{"compound": "NaK3B4C4", "space_group": "P63/mmc, no. 194", "method": "ML-r2SCAN", "isotopically pure average lattice thermal conductivity at 300 K (r2SCAN, BTE) [W/(m·K)]": 35}
{"compound": "ZrGeTe5Mo4S15", "space_group": "P-1, no. 2", "system": "temperature: 300 K", "method": "ML-r²SCAN+rVV10", "κ_lat without phonon-isotope scattering [W/(m·K)]": 3.5}
{"compound": "CdY2Se4", "space_group": "P-421c", "system": "at 300 K", "method": "ML-r²SCAN+rVV10", "κ_lat without phonon-isotope scattering [W/(m·K)]": 2.42}
{"compound": "Ca8KP3O16", "space_group": "P1, no. 1", "system": "temperature: 300 K", "method": "ML-r2SCAN", "κ_lat without phonon-isotope scattering [W/(m·K)]": 1.56}
{"compound": "ThSe2", "space_group": "P-3m1", "system": "temperature: 300", "method": "ML-r²SCAN+rVV10", "isotopically pure average lattice thermal conductivity at 300 K (r2SCAN, BTE) [W/(m·K)]": 6.5}
{"compound": "Mg3SbI2Br", "space_group": "Pm", "system": "at 300 K", "method": "ML-r²SCAN+rVV10", "κ_lat without phonon-isotope scattering [W/(m·K)]": 1.04}
{"compound": "H17C19N19O10", "space_group": "Pnnm", "method": "ML-r2SCAN", "isotopically pure average lattice thermal conductivity at 300 K (r2SCAN, BTE) [W/(m·K)]": 2.79}
{"compound": "Sc4SrBaO8", "space_group": "P-1, no. 2", "system": "temperature: 300 K", "method": "ML-r2SCAN", "κ_lat without phonon-isotope scattering [W/(m·K)]": 3.5}
{"compound": "Pu2Ca2AsP3O16", "space_group": "C2/m, no. 12", "system": "temperature: 300 K", "method": "ML-r²SCAN+U", "κ_lat without phonon-isotope scattering [W/(m·K)]": 2.03}
{"compound": "Bi4Al8YLa3O24", "space_group": "Cmc21, no. 36", "system": "temperature: 300", "method": "ML-r2SCAN", "isotopically pure average lattice thermal conductivity at 300 K (r2SCAN, BTE) [W/(m·K)]": 2.11}
{"compound": "Mg5Se3SO", "space_group": "C2/m", "system": "temperature: 300", "method": "ML-r²SCAN+rVV10", "isotopically pure average lattice thermal conductivity at 300 K (r2SCAN, BTE) [W/(m·K)]": 3.9}
{"compound": "P2TeO6", "space_group": "R3, no. 146", "system": "temperature: 300 K", "method": "ML-r²SCAN+rVV10", "κ_lat without phonon-isotope scattering [W/(m·K)]": 2.24}
{"compound": "Ca3SeS2", "space_group": "P-3m1, no. 164", "system": "temperature: 300 K", "method": "ML-r2SCAN", "κ_lat without phonon-isotope scattering [W/(m·K)]": 10.4}
{"compound": "yttrium orthoarsenate", "space_group": "I41/a, no. 88", "system": "temperature: 300 K", "method": "ML-r²SCAN+U", "κ_lat without phonon-isotope scattering [W/(m·K)]": 11.2}
{"compound": "RuGa3", "space_group": "P42/mnm", "method": "ML-r²SCAN+rVV10", "isotopically pure average lattice thermal conductivity at 300 K (r2SCAN, BTE) [W/(m·K)]": 6.3}
{"compound": "SnInNaP2", "space_group": "R3m, no. 160", "system": "temperature: 300", "method": "ML-r²SCAN+rVV10", "isotopically pure average lattice thermal conductivity at 300 K (r2SCAN, BTE) [W/(m·K)]": 4.4}
{"compound": "CdYCsS3", "space_group": "Cmcm, no. 63", "system": "temperature: 300", "method": "ML-r²SCAN+rVV10", "isotopically pure average lattice thermal conductivity at 300 K (r2SCAN, BTE) [W/(m·K)]": 1.76}
{"compound": "potassium aluminum double tungstate", "space_group": "P-3m1, no. 164", "system": "temperature: 300 K", "method": "ML-r2SCAN", "κ_lat without phonon-isotope scattering [W/(m·K)]": 2.40}
{"compound": "CdGa2Te4", "space_group": "P2/c", "method": "ML-r²SCAN+rVV10", "isotopically pure average lattice thermal conductivity at 300 K (r2SCAN, BTE) [W/(m·K)]": 2.04}
{"compound": "Li3Al3V4Cr3F24", "space_group": "C2", "system": "at 300 K", "method": "ML-r²SCAN+U", "κ_lat without phonon-isotope scattering [W/(m·K)]": 2.52}
{"compound": "Sn5Ge2Se8", "space_group": "Pmn21", "system": "at 300 K", "method": "ML-r²SCAN+rVV10", "κ_lat without phonon-isotope scattering [W/(m·K)]": 0.93}
{"compound": "Co2Si2O7", "space_group": "Pmn21", "system": "at 300 K", "method": "ML-r2SCAN", "κ_lat without phonon-isotope scattering [W/(m·K)]": 10.2}
{"compound": "Na3TaS2O2", "space_group": "Pc", "system": "at 300 K", "method": "ML-r2SCAN", "κ_lat without phonon-isotope scattering [W/(m·K)]": 1.31}
{"compound": "ZrOCl", "space_group": "Pmmn", "system": "at 300 K", "method": "ML-r²SCAN+U+rVV10", "κ_lat without phonon-isotope scattering [W/(m·K)]": 9.6}